According to ML-r²SCAN+rVV10, a film of lithium(111) on praseodymium hexaboride (111), coincidence cell 2 (remark: this method failed a lab check) has an ideal work of separation of 1.56 J m-2.

According to ML-r²SCAN+rVV10, Imma MgB7(011) on Pmc21 AlGaN2(100) [wurtzite (11-20)] (remark: this method failed a lab check) has an ideal work of separation of 2.43 J m-2.